monoclinic yttrium copper iron oxide YCuFeO4 (P2/m) / ML-r2SCAN / largest atomic moment 3.75 μB
monoclinic intermetallic La2Rh2Cu (C2/c) / ML-r2SCAN / interband ε2 (2 eV) 21.5
rhombohedral cesium francium hydride Cs3Fr5H8 (R-3m) / ML-r2SCAN+rVV10 / electron mass (in the ab plane) 0.45 m_e
Ti7Cr17O56 (P-1) / ML-r2SCAN+U / largest atomic moment 1.71 μB
tetragonal NaLi2PS4 (I-42m) / ML-r2SCAN / predicted least direct gap 2.91 eV
orthorhombic manganese indium thorium sulfide MnInThS3 (Cmcm) / ML-r2SCAN / mean phonon frequency 158 cm-1
hexagonal intermetallic MgAu2Pt (P63/mmc) / ML-r2SCAN / states at Fermi level with spin-orbit coupling 0.283 per eV per atom
orthorhombic intermetallic HfAu6In (Amm2) / ML-r2SCAN / resistivity times mean free path along best axis 14.1 ×10⁻¹⁶ Ω m²
CHfON (I41md) / ML-r2SCAN+rVV10 / density 7.09 g/cm³
monoclinic ordered Ba3As1.5P0.5 (P21/c) / ML-r2SCAN+rVV10 / predicted least direct gap slope with log volume -0.41 eV
Cu2Au2In (C2/m) / ML-r2SCAN / highest plasma frequency 8.46 eV
monoclinic Ag3VCl2F6 (C2/m) / ML-r2SCAN with spin–orbit coupling / conduction spin splitting coefficient α 0.0000 eV Å
tetragonal intermetallic Zr4VIr (I422) / ML-r2SCAN / elastic constant (C11) 168 GPa
trigonal AsPdSbO6 (P-31c) / ML-r2SCAN / Debye temperature of the mean phonon frequency 764 K
Li2ZnO2 (Immm) / ML-r2SCAN+U / elastic constant (C66) 63.2 GPa
tetragonal cesium sodium magnesium hydride Cs2NaMg2H7 (P4/nnc) / ML-r2SCAN / cohesive energy 2.18 eV/atom